Learned estimates of DFT results for real and hypothetical materials (not first-principles results):

| Compound | Theory | Remark | Unrelaxed work of separation [J/m²] |
|---|---|---|---|
| Ir3Lu on amorphous HfO2 | ML-DFT-r2SCAN | a learned potential made the glass | 3.3 |
| crystalline CuNb/amorphous HfO2 interface | ML-DFT-r2SCAN | a learned potential made the glass | 2.9 |
| Be3Ti/amorphous SiO2 interface | ML-DFT-r2SCAN | a learned potential made the glass | 2.5 |
| crystalline BeC on amorphous HfO2 with 7 O/nm² between them | ML-DFT-r2SCAN | a learned potential made the glass | 3.4 |